ML estimates for materials that may not exist (not first-principles results):

With ML-r2SCAN with HSE06 band edges, we obtain for the PtCoO2–O-terminated diamond(001) interface (remark: this method failed a lab check) a Schottky barrier height for electrons of 3.08 eV.

Calculations on rhombohedral NaHf3AlC4 in R3m with ML-DFT (r2SCAN) yield a resistivity ρ at 300 K of 50 μΩ-cm.

Calculations on antisite sulfur on the zinc sublattice (S_Zn) in tetragonal Mg2Al2Zn3S8 in I-4m2 with ML-r2SCAN with HSE06 band edges (remark: further charges may be stable) yield a (+/0) charge transition level above the VBM of 0.86 eV.

With ML-DFT (PBEsol), we obtain for orthorhombic Ta4Ni6Ir3Pd3 in Ama2 a shear modulus G of 109 GPa.

With ML-r2SCAN+rVV10, we obtain for CoAl(110) bonded to Zr-ended 211 MAX-type Zr2SnC(0001) (remark: this method failed a lab check) an ideal work of separation of 4.26 J m⁻².

With ML-r2SCAN+rVV10, we obtain for Sc(0001)/PdS2 monolayer a rigid work of separation of 6.79 J m⁻².

With ML-hybrid DFT (HSE06), we obtain for trigonal ThSi3N(01-14) in P-3m1 (from the bulk band edges) an ionization energy of 4.45 eV.

Calculations on trigonal GeO2(10-10)/cubic AgBr(100) with ML-r2SCAN+rVV10 with HSE06 band edges yield a valence-band edge of the film above that of the substrate of -2.58 eV.

Calculations on HfZrCu2 in P4/mmm with ML-DFT (r2SCAN) yield a shear modulus G of 41.8 GPa.

Calculations on the TiOs–AlGaN2(000-1) interface with ML-r2SCAN with HSE06 band edges (remark: this method failed a lab check) yield a Schottky barrier height for electrons of 1.87 eV.

Calculations on Ba3Pb2O3 in Cmcm with ML-r2SCAN+rVV10 yield a bulk modulus B of 45.2 GPa.

Calculations on Ge and Cu on each other's sites in hexagonal Y3CuGeS7 in P63 (charge: 0) with ML-DFT (r2SCAN) yield a formation energy of a close antisite pair of 2.24 eV.